TiW$_{2}$GeC$_{2}$ (P6$_{3}$/mmc, #194) was studied in ML-r2SCAN meta-GGA, where its ε″ (interband, 0.5 eV) equals 63.
Within ML-r²SCAN + SOC, ordered Al$_{1.75}$Ga$_{0.25}$O$_{3}$ (C2/c, #15) is found to have a r²SCAN bandgap including SOC of 5.37 eV.
As$_{3}$NiCu$_{4}$ (P4/mmm, #123) was studied in ML-r2SCAN meta-GGA, where its largest atom-resolved magnetic moment equals 0.59 μB.
Within ML-r²SCAN+rVV10, Ru(0001) on brookite-structured TiO$_{2}$(001) (remark: this method failed a lab check) is found to have an angle of contact of 121 degrees.
Ta$_{3}$Nb$_{4}$Zn$_{4}$Fe$_{4}$Au (F-43m, #216) was studied in ML-r2SCAN meta-GGA, where its formation energy per atom including spin-orbit coupling equals -0.05 eV atom⁻¹.
Ca$_{2}$TaWO$_{6}$ (P3m1, #156) was studied in ML-r²SCAN+U, where its estimated minimum direct band gap equals 1.88 eV.
Sr$_{4}$Si$_{3}$Ge$_{2}$O$_{12}$ (P2$_{1}$/c, #14) was studied in ML-r²SCAN shifted to the HSE06 gap, where its estimated onset energy in excess of the band gap E$_{g}$ equals 0.119 eV.
Within ML-r2SCAN meta-GGA, Cu$_{2}$ZnSiC$_{3}$S (Cm, #8) (at 300 kelvin) is found to have a phonon thermal conductivity κ$_{ph}$ in grains of size 100 nm of 5.4 W/m·K.
Sc$_{2}$IrAgCu$_{2}$In$_{2}$ (P-4m2, #115) was studied in ML-r2SCAN meta-GGA, where its second-order elastic constant C$_{66}$ equals 15.9 GPa.
Ca$_{4}$Ce$_{2}$Mn$_{2}$BiH$_{13}$ (C2/m, #12) was studied in ML-r2SCAN meta-GGA, where its energy offset ΔE to the next same-spin valence band equals 0.044 eV.
Within ML-r2SCAN meta-GGA, BeGa$_{2}$S$_{4}$ (I-4, #82) is found to have a longitudinal piezoelectric e constant maximised over direction of 0.11 C/m².
Within ML-r²SCAN+rVV10, Y$_{6}$GeSe$_{5}$ (C2/m, #12) is found to have an atomization energy per atom with SOC of 5.54 eV atom⁻¹.
Within ML-r2SCAN meta-GGA, Y$_{5}$ScAu$_{6}$ (Immm, #71) is found to have a reflectance at 550 nm of 36.9 %.
Within ML-HSE06 hybrid DFT, In$_{3}$MnO$_{7}$ (Pm, #6) is found to have a birefringence magnitude of 0.281.
Within ML-r2SCAN meta-GGA, MnNb$_{17}$Ga$_{6}$ (R3, #146) is found to have a hyperbolic window width of 0.000 eV.
Within ML-r2SCAN meta-GGA, BLa₂Pd₆Zn (R-3m, no. 166) is found to have a r.m.s. Fermi speed of 4.18 ×10⁵ m/s.
Within ML-r²SCAN+rVV10 shifted to the HSE06 gap, C$_{12}$H$_{10}$ClF$_{3}$O$_{4}$ (P-1, #2) is found to have an estimated onset energy in excess of the band gap E$_{g}$ of 0.041 eV.
Within ML-r2SCAN meta-GGA, SrPdZn (P-6m2, #187) is found to have an ε″ (interband, 0.5 eV) of 26.8.
BaGa$_{4}$O$_{7}$ (P6$_{3}$/m, #176) was studied in ML-r2SCAN meta-GGA, where its estimated minimum direct band gap equals 3.81 eV.
Sc$_{3}$Zn$_{2}$ (I4/mmm, #139) was studied in ML-r2SCAN meta-GGA, where its B/G ratio equals 1.63.
Hg4Ge4Sb3As2P3 (P-1) was studied in ML-r2SCAN meta-GGA, where its ∂E$_{g}$/∂p equals 43 meV/GPa.
AgNd2TiO6 (P21/c) was studied in ML-r2SCAN meta-GGA, where its second-order elastic constant C$_{11}$ equals 229 GPa.
Within ML-r²SCAN+rVV10, P2CO6 (P21212) is found to have an upper limit of the phonon spectrum of 1590 cm-1.
Na$_{8}$La$_{4}$Co$_{3}$Te$_{3}$ (C2/c, #15) was studied in ML-r2SCAN meta-GGA, where its zero-point energy equals 20.6 meV per atom.